single-layer BiOBr contacted by Cd (10-10) by ML-r2SCAN+rVV10 -> rigid work of separation 0.28 J m-2
BaF2 (111) (Fm-3m)/SrZnO2 (001) (Pnma) heterojunction by ML-r2SCAN+rVV10 with HSE06 band edges -> hole barrier from the film into the substrate -3.40 eV
InGaN2 (100) (Pmc21) [wurtzite (11-20)]/CaSb2O6 (10-11) (P-31m) heterojunction by ML-r2SCAN+rVV10 with HSE06 band edges -> hole barrier from the film into the substrate 2.76 eV
ScNi2Ga/F-terminated diamond (100) metal-semiconductor junction by ML-r2SCAN with HSE06 band edges (remark: this method failed a lab check) -> Schottky barrier height for electrons 0.58 eV